* InxAl1−xP (x = 0.375)–Al0.5Ga0.5As0.6875Sb0.3125 heterointerface grown on GaAs(001): ML-HSE06+SOC (remark: this method failed a lab check) conduction band step from In0.375Al0.625P to Al0.5Ga0.5As0.6875Sb0.3125 0.30 eV
* Si1−xGex (x = 0.875)–Si1−xGex (x = 0.4375) heterointerface grown on Ge(110): ML-HSE06+SOC (remark: this method failed a lab check) conduction band step from Si0.125Ge0.875 to Si0.5625Ge0.4375 -0.18 eV